Estimates, from a fitted model

Columns: ML-estimated relative permittivity; ML-estimated shear modulus [GPa]
RbTaCr2O9 = 12.1 18
NiTiO4 = 27.7 79
Mg<sub>2</sub>Er<sub>2</sub>EuH<sub>12</sub> = 12.7 44
Nb<sub>2</sub>BiCsO<sub>7</sub> = 87 46
BiFe<sub>3</sub>O<sub>6</sub> = 17.8 47
B6Sn0.05P0.95 = 7.6 190
Na<sub>0.05</sub>Fe<sub>0.95</sub>Te = 19.5 18
TbNaI<sub>4</sub> = 7.4 6.7
Yb<sub>7</sub>TbO<sub>12</sub> = 15.8 68
Na8PbO6 = 9.1 33
NiZrLa<sub>2</sub>O<sub>6</sub> = 25.2 79
Sr1.94Ca0.06CdWO6 = 21.6 54